## C13H9CdNO4 (C2/c)
ML-r2SCAN+rVV10 results
conduction-band effective mass: 7 m_e

## C2/c SrSiO3(11-1) on I4/mcm Ba3SiO5(001)
ML-r2SCAN+rVV10 with HSE06 band edges results
hole barrier from SrSiO₃ into Ba₃SiO₅: -3.2 eV

## Ga₂BeSiN₄ (Pc, monoclinic), (111) surface plane
ML-DFT-PBEsol results
valence band maximum below the vacuum level: 5.7 eV

## melt-quenched amorphous HfO₂-WO₃-La₂O₃ (20.7 mol% WO₃ and 8.7 mol% La₂O₃, balance HfO₂)
ML-DFT-r2SCAN results
remark: a learned potential made the glass
static dielectric constant: 18

## ZrCuAgTe₃ (C2/m, monoclinic)
ML-DD-r2SCANH with spin-orbit coupling results
predicted band gap: 0.6 eV

## MgPdO3 (P-31c)
ML-DFT-r2SCAN results
Tr(κL)/3 of the isotopically pure material at room temperature (BTE, r2SCAN functional): 23 W/mK

## monolayer GeS on As(01-12)
ML-r2SCAN+rVV10 results
unrelaxed work of adhesion: 0.4 J/m^2

## SnMg₂Li₆S₆ (R3̄, rhombohedral)
ML-TASK results
predicted band gap: 3.6 eV

## amorphous As9Ge9Te82
an ML model of a learned potential results
density: 5.6 g/cm^3

## Pr2MoO6 (P21/c), Pr migration by the interstitial mechanism, charge: 3, path: the easiest
ML-r2SCAN on a learned potential's paths results
migration energy: 1.2 eV

## Hg₂Ge₂AsP₃ (C2, monoclinic), carbon dopant on a phosphorus site
ML-r2SCAN with HSE06 band edges results
remark: further charges may be stable
E(0/−1) - E_VBM: 0.0 eV

## AlₓGa₁₋ₓAs (x = 0.625)/Si₁₋ₓGeₓ (x = 0.875), pseudomorphic on GaAs(110)
ML-HSE06 + SOC results
remark: this method failed a lab check
electron barrier from Al₀.₆₂₅Ga₀.₃₇₅As into Si₀.₁₂₅Ge₀.₈₇₅: -0.3 eV

## Mg3In2Si3O12 (Ia-3d)
ML-DFT-r2SCAN results
E_f: -2.7 eV per atom

## NiRb₂O₃ (Cmce, orthorhombic)
ML-r2SCAN+U and HSE06 results
total (electronic + ionic) dielectric constant: 8

## Sr₄H₁₄Br₂N₂O (C2/c, monoclinic)
ML-r2SCAN+rVV10 results
conduction-band effective mass: 0.5 m_e

## C₁₀H₁₀CoF₆O₅ (P1̄, triclinic)
ML-r2SCAN+rVV10 results
conduction-band effective mass: 13 m_e

## Pb₂PO₄I (P2₁/c, monoclinic), (111̄) surface plane
ML-DFT-r2SCAN results
surface energy: 0.2 J/m^2

## Ge2H7ClN4S (P21/c)
ML-r2SCAN+rVV10 results
conduction-band effective mass: 0.7 m_e

## melt-quenched amorphous Ge₅₄Se₄₆
ML-r2SCAN+rVV10 results
remark: a learned potential made the glass
density: 4.8 g/cm^3

## melt-quenched amorphous S₅₃Se₁₇Te₁₆Ge₁₄
ML-r2SCAN+rVV10 results
remark: a learned potential made the glass
Young's modulus E: 14 GPa

## Cu₃Co₂O₈ (C2/c, monoclinic)
ML-r2SCAN+U and HSE06 results
optical permittivity ε_opt: 9

## amorphous Er₂Hf₂O₇/Ga₂AsP
ML-r2SCAN with hybrid band edges results
remark: a learned potential made the glass; this method failed a lab check; 4f levels left out
conduction-edge offset (Er₂Hf₂O₇ relative to Ga₂AsP): 1.7 eV

## AgLaF₄(101) (I4/mcm) with a cubic TiIr₃(110) overlayer
ML-r2SCAN+rVV10 with HSE06 band edges results
remark: this method failed a lab check
n-type barrier height: 1.9 eV

## Ga₂SrSi₂ (I4/mmm, tetragonal)
ML-DFT-r2SCAN results
electrical resistivity at 300 K: 22 micro-ohm cm

## Na4Bi3InS8 (R-3m)
ML-DFT-HSE06 results
predicted band gap: 1.9 eV

## Mg₃TeSe₂ (Cmc2₁, orthorhombic), (010) surface plane
ML-r2SCAN+rVV10 results
valence band maximum below the vacuum level: 6.3 eV

## Pt5Sn3 (P63/mcm), neutral Pt vacancy, Pt-rich
ML-DFT-r2SCAN results
formation energy E_f: 0.1 eV

## Nb₃Ga₂ on top of 4H-SiC(0001)
ML-DFT-r2SCAN results
interfacial energy γ: 2.2 J/m^2

## Ni₄Ga₂AlTa (C222₁, orthorhombic)
ML-DFT-r2SCAN results
predicted band gap: 0.0 eV

## film of rhombohedral Ga₂O₃(101̄1) on rhombohedral Ga₂O₃(101̄1), coincidence cell 2
ML-r2SCAN+rVV10 with HSE06 band edges results
hole barrier from the film into the substrate: 0.0 eV

## HgSnS3 (Pnma)
ML-DFT-r2SCAN results
total (electronic + ionic) dielectric constant: 17

## Ru₆Sc₅La (P3̄c1, trigonal)
ML-DFT-r2SCAN results
B0: 139 GPa